Machine-learning estimates for known or invented materials (not first-principles results).

compound & theory & remark & predicted optical band gap (Tauc) [eV] \\
\hline
amorphous Y48Hf30Mg22 oxide & ML-r2SCAN with HSE06's shift & a learned potential made the glass; this method failed a lab check & 5.46 \\
amorphous Si68Zr32 oxide & ML-r2SCAN with HSE06's shift & a learned potential made the glass; this method failed a lab check & 5.84 \\
amorphous 45HfO2–28ZrO2–15BaO–12SiO2 (mol%) & ML-r2SCAN with HSE06's shift & a learned potential made the glass; this method failed a lab check & 5.44 \\
amorphous 62.1SiO2–24.2Al2O3–13.7TiO2 (mol%) & ML-r2SCAN with HSE06's shift & a learned potential made the glass; this method failed a lab check & 4.46 \\
amorphous 75.9SiO2–14.9P2O5–9.2SrO (mol%) & ML-r2SCAN with HSE06's shift & a learned potential made the glass; this method failed a lab check & 7.38 \\
amorphous Ga29S29Se42 & ML-r2SCAN with HSE06's shift & a learned potential made the glass; this method failed a lab check & 1.73 \\
amorphous 23.5La2O3–39.5HfO2–37ZrO2 (mol%) & ML-r2SCAN with HSE06's shift & a learned potential made the glass; this method failed a lab check & 5.30 \\
amorphous P12Ge10Se64Te14 & ML-r2SCAN with HSE06's shift & a learned potential made the glass; this method failed a lab check & 1.30 \\
amorphous 75.4SiO2–9.3Ta2O5–15.3MgO (mol%) & ML-r2SCAN with HSE06's shift & a learned potential made the glass; this method failed a lab check & 5.34 \\
amorphous Si40Sc30Fe30 oxide & ML-r2SCAN with HSE06's shift & a learned potential made the glass; this method failed a lab check & 4.61 \\
amorphous 72.6Al2O3–16Nb2O5–11.3HfO2 (mol%) & ML-r2SCAN with HSE06's shift & a learned potential made the glass; this method failed a lab check & 4.47 \\
amorphous 67HfO2–33ZrO2 (mol%) & ML-r2SCAN with HSE06's shift & a learned potential made the glass; this method failed a lab check & 5.25 \\
amorphous 61.3GeO2–31.2CaO–7.5Al2O3 (mol%) & ML-r2SCAN with HSE06's shift & a learned potential made the glass; this method failed a lab check & 4.59 \\
amorphous Sb36In14Se4S46 & ML-r2SCAN with HSE06's shift & a learned potential made the glass; this method failed a lab check & 0.78 \\
amorphous Si31S36Te33 & ML-r2SCAN with HSE06's shift & a learned potential made the glass; this method failed a lab check & 1.59 \\
amorphous Ge21Si26As9Se44 & ML-r2SCAN with HSE06's shift & a learned potential made the glass; this method failed a lab check & 1.32 \\
amorphous Al45Si37Zr10B8 oxide & ML-r2SCAN with HSE06's shift & a learned potential made the glass; this method failed a lab check & 5.78 \\
amorphous 38.9Al2O3–40.3SiO2–20.8BaO (mol%) & ML-r2SCAN with HSE06's shift & a learned potential made the glass; this method failed a lab check & 6.08 \\
amorphous Ta85Sr10B5 oxynitride with 72% N & ML-r2SCAN with HSE06's shift & a learned potential made the glass; this method failed a lab check & 2.99 \\
amorphous 50.5GeO2–23.1SrO–9.9Nb2O5–16.5HfO2 (mol%) & ML-r2SCAN with HSE06's shift & a learned potential made the glass; this method failed a lab check & 4.73 \\
amorphous Zn0.81Mg0.19O0.419N0.387 & ML-r2SCAN with HSE06's shift & a learned potential made the glass; this method failed a lab check & 1.96 \\
amorphous Sb13Sn2Te85 & ML-r2SCAN with HSE06's shift & a learned potential made the glass; this method failed a lab check & 0.43 \\
amorphous Si5Te82Se13 & ML-r2SCAN with HSE06's shift & a learned potential made the glass; this method failed a lab check & 0.58 \\
amorphous 89SiO2–11SrO (mol%) & ML-r2SCAN with HSE06's shift & a learned potential made the glass; this method failed a lab check & 6.94 \\